Estimates from a network trained on simulations for materials that may not exist

[ML-r2SCAN+rVV10 with HSE06 band edges] C2/m BiS2(10-1) on P63/mmc CuAlO2(10-10): valence band offset ΔEv (positive if lower in CuAlO2) = 0.44 eV
[ML-r2SCAN+rVV10 with HSE06 band edges] CuScO2 (10-10)/Hf2N2S (0001): valence band offset ΔEv (positive if lower in Hf2N2S) = -0.48 eV
[ML-r2SCAN+rVV10 with HSE06 band edges] Ba2Bi2O5 (100)/Si (111), fit 2: valence band offset ΔEv (positive if lower in Si) = -1.35 eV
[ML-r2SCAN+rVV10 with HSE06 band edges] Cmcm La3TaO7(001) on Fm-3m BaTe(100): valence band offset ΔEv (positive if lower in BaTe) = -2.14 eV
[ML-r2SCAN+rVV10 with HSE06 band edges] Amm2 KNbO3(100) on F-43m ScPdSb(100): valence band offset ΔEv (positive if lower in ScPdSb) = -3.69 eV
[ML-r2SCAN+rVV10 with HSE06 band edges] RbDyO2 (10-14)/WSe2 (0001) (remark: 4f levels left out): valence band offset ΔEv (positive if lower in WSe2) = -0.18 eV
[ML-r2SCAN+rVV10 with HSE06 band edges] rhombohedral MoS2 (0001)/Ge (110): valence band offset ΔEv (positive if lower in Ge) = -0.74 eV
[ML-r2SCAN+rVV10 with HSE06 band edges] Se (10-10)/BaNiO3 (10-10): valence band offset ΔEv (positive if lower in BaNiO3) = 0.85 eV
[ML-r2SCAN+rVV10 with HSE06 band edges] Fm-3m Li2S(110) on F-43m TmNiSb(100) (remark: 4f levels left out): valence band offset ΔEv (positive if lower in TmNiSb) = -3.10 eV
[ML-r2SCAN+rVV10 with HSE06 band edges] cubic HfO2 (111)/IrP3 (100): valence band offset ΔEv (positive if lower in IrP3) = -3.60 eV
[ML-r2SCAN+rVV10 with HSE06 band edges] K2PdCl4 (001)/ZnWO4 (010): valence band offset ΔEv (positive if lower in ZnWO4) = 1.93 eV
[ML-r2SCAN+rVV10 with HSE06 band edges] I4/mmm Ba2SnO4(001) on P42/mnm SnO2(100), fit 3: valence band offset ΔEv (positive if lower in SnO2) = 2.58 eV